Estimates, from a fitted model

Columns: ML-estimated fundamental band gap [electron volts]; ML-estimated atomic volume [Å³]; ML-estimated Debye temperature [K]
FeBaAsO is 0.42 20.2 283
CoI3 is 1.85 33.9 122
Dy2Ba2O5 is 4.66 17.63 321
MgCa2S3 is 4.48 21.2 445
Rh2ClO2 is 1.39 14.15 286
Pb0.6Sn0.2Se0.8Te0.4 is 0.45 29.5 152
ZnMgBaAs2 (Cmc21, No. 36) is 1.16 25.1 290
KPrMo2O8 is 3.79 14.91 311
Fe2CaSb2 is 0.11 20.8 218
Sb1.9Bi0.1Te3 is 0.23 32.0 164
Hg0.6Zn0.4Te (F-43m, No. 216) is 0.45 31.2 160
BaSrCo2S5 is 0.77 21.7 282
YbNaRb2Cl6 (Fm-3m, No. 225) is 3.88 29.1 197
SrCdAu2S4 is 1.72 23.0 172
MgHg3O2Cl4 is 2.89 21.8 153
RbSnF1.82Cl1.18 is 4.02 25.0 166